In place of calculations or measurements, all entries below give a machine-learned model's estimate of what the named method would yield. Some random noise has been added.

Turning to a Re-on-Si substitution complexed with a Nb-on-Ge substitution in zinc-blende Si0.5Ge0.5 (an ordered alloy), the ML-HSE06 pairing energy (neutral pair from neutral constituents, positive means attraction) amounts to 2.51 eV.
In this work, the overall binding energy for the vacancy-dopant cluster Ge2SnV in diamond cubic Si (Fd-3m) (remark: all defects neutral) at the ML-HSE06 level is about 2.2 eV.
For the binding energy of the complex (> 0 is attractive) for neutral pair from neutral constituents for Cu on Ge's site next to interstitial B in diamond-cubic Ge (Fd-3m), the ML-HSE06 value is 2.67 eV.
At the ML-HSE06 level, the E_bind (positive means attraction) for neutral defects for Ni on Ge's site next to interstitial Ru in diamond-cubic Ge (Fd-3m) is 1.8 eV.
Based on ML-r2SCAN, the segregation energy per atom (most stable interface position minus a position inside the semiconductor) for beryllium at a site normally held by Si sitting between the RhSi film and the SiGe (110) surface (remark: an idealized interface) is estimated at about -1.0 eV.
For Sr (001) in contact with LaScO₃ (100) (orthorhombic perovskite type) across an interface containing titanium at an areal density of 13.1 nm^-2 (remark: not checked against measurements), the ML-r2SCAN relaxed separation energy per unit area is about 1.57 J m-2.
For a Cr–Te defect pair (CrSi–TeC) in 3C-SiC, we find the ML-HSE06 binding energy (positive if they attract) (between neutral defects) to be 2.38 eV.
We report the ML-r2SCAN bulk-to-interface transfer energy (dopant energy at the best interface site minus that in the semiconductor) for the tantalum interstitial sitting between the WSi₂ (MoSi2 type) film and the Si (001) surface (remark: an idealized interface) as -2.4 eV.
The predicted binding energy of the added interstitial for the defect in diamond-cubic Ge made by adding the Na_i defect to a vacancy decorated with four Te on adjacent substitutional sites (remark: all defects neutral), using ML-HSE06, is 0.5 eV.
ML-r2SCAN segregation energy for the beryllium-on-Si substitution at the plane of contact between Ti₂Cu₃ and Si (110) (remark: an idealized interface): -1.9 eV.
ML-HSE06 binding energy (positive if they attract) (between neutral defects) for interstitial Cl adjacent to interstitial Ni in 2H-WS₂: 0.6 eV.
